Estimates, from a fitted model

- LaAsPd: ML-estimated volume per atom ~ 22.2 Å^3

It is well established that the ML-estimated average atomic volume of Al0.9Sn0.1P is 21.2 Å³.

I41/amd Ca4Co is known to have a room-temperature ML-estimated volume per atom of 36 Å³.

K3Hf2P5S18 displays an ML-estimated volume per atom of 25.2 Å³/atom.

Datasheet — BS2H4Cl3
ML-estimated average volume per atom ........ 20 Å³ per atom

# room-temperature ML-estimated mean atomic volume for LaInNi2
value = '19.80 Å³'